Estimates for ideal, clean interfaces

Q: What does estimated r²SCAN+rVV10 give for a ZnO (10-10) (P6_3mc)/CaWO4 (101) (I4_1/a) junction?
A: The work of separation is 1.07 J/m².

Task: estimate the estimated r²SCAN+rVV10 result for Pnma GdScO3(100) on F-43m SiGe(110).
Answer: work of separation 1.85 J/m²

Q: What does estimated r²SCAN+rVV10 give for a SrNb4O6 (001) (P4/mmm)/LiPd (0001) (P-6m2) junction?
A: The work of separation is 1.76 J/m².

Q: What does estimated r²SCAN+rVV10 give for a Si (111) (Fd-3m)/BP (110) (F-43m) junction?
A: The work of separation is 2.25 J/m².

Q: What does estimated r²SCAN+rVV10 give for a Ni3Sn4 (100) (C2/m)/SrPd2 (100) (Fd-3m) junction?
A: The work of separation is 2.25 J/m².

Q: What does estimated r²SCAN+rVV10 give for a NiSi (001) (Pnma)/PdCu3 (100) (Pm-3m) junction?
A: The work of separation is 3.28 J/m².

Q: What does estimated r²SCAN+rVV10 give for a TiAl3 (112) (I4/mmm)/CaSb2O6 (10-12) (P-31m) junction (remark: this method failed a lab check: work of separation)?
A: The work of separation is 2.17 J/m².

Task: estimate the estimated r²SCAN+rVV10 result for Fm-3m Al(100) on P4/mmm PdHg(101).
Answer: work of separation 2.55 J/m²

Task: estimate the estimated r²SCAN+rVV10 result for P6222 NbGe2(10-11) on P4/nmm ZrSiSe(001).
Answer: work of separation 0.79 J/m²

Task: estimate the estimated r²SCAN+rVV10 result for a Pd (100) (Fm-3m)/ZrGeTe4 (010) (Cmc2_1) junction (remark: this method failed a lab check: work of separation).
Answer: work of separation 1.83 J/m²

Task: estimate the estimated r²SCAN+rVV10 result for a MgGeAs2 (110) (I-42d)/ThNiSn (110) (F-43m) junction.
Answer: work of separation 1.67 J/m²

Task: estimate the estimated r²SCAN+rVV10 result for a RbNdSe2 (10-14) (R-3m)/RbSmSe2 (10-14) (R-3m) junction.
Answer: work of separation 0.87 J/m²

Q: What does estimated r²SCAN+rVV10 give for a ThN (111) (Fm-3m)/FePt (001) (P4/mmm) junction?
A: The work of separation is 4.32 J/m².

Q: What does estimated r²SCAN+rVV10 give for R-3m Ba3P2O8(0001) on R-3c IrF3(01-12)?
A: The work of separation is 0.49 J/m².

Task: estimate the estimated r²SCAN+rVV10 result for a Mg2Ge (110) (Fm-3m)/Sc2Se3 (001) (Fddd) junction.
Answer: work of separation 0.81 J/m²

Q: What does estimated r²SCAN+rVV10 give for an Ag (111) (Fm-3m)/Pt2Si (112) (I4/mmm) junction?
A: The work of separation is 2.41 J/m².

Task: estimate the estimated r²SCAN+rVV10 result for a TlErS2 (0001) (R-3m)/In6S7 (101) (P2_1/m) junction.
Answer: work of separation 0.3 J/m²

Q: What does estimated r²SCAN+rVV10 give for a Ta2GaC (0001) (P6_3/mmc)/HfW2 (111) (Fd-3m) junction?
A: The work of separation is 6.64 J/m².

Task: estimate the estimated r²SCAN+rVV10 result for I41/a CaZnF4(001) on Fd-3m C(100).
Answer: work of separation 0.47 J/m²

Task: estimate the estimated r²SCAN+rVV10 result for a ThRh3 (100) (Pm-3m)/CuInSe2 (101) (I-42d) junction (remark: this method failed a lab check: work of separation).
Answer: work of separation 2.89 J/m²

Task: estimate the estimated r²SCAN+rVV10 result for a LaSeF (0001) (P6_3/mmc)/Cs2PtCl6 (111) (Fm-3m) junction.
Answer: work of separation 0.35 J/m²

Q: What does estimated r²SCAN+rVV10 give for a TaMoN (001) (P4/nmm)/Be2C (111) (Fm-3m) junction (remark: this method failed a lab check: work of separation)?
A: The work of separation is 1.07 J/m².

Task: estimate the estimated r²SCAN+rVV10 result for a Rh (100) (Fm-3m)/Bi2SiO5 (100) (Cmc2_1) junction (remark: this method failed a lab check: work of separation).
Answer: work of separation 2.09 J/m²

Q: What does estimated r²SCAN+rVV10 give for a Nb5B6 (010) (Cmmm)/AlN (10-10) (P6_3mc) junction (remark: this method failed a lab check: work of separation)?
A: The work of separation is 2.92 J/m².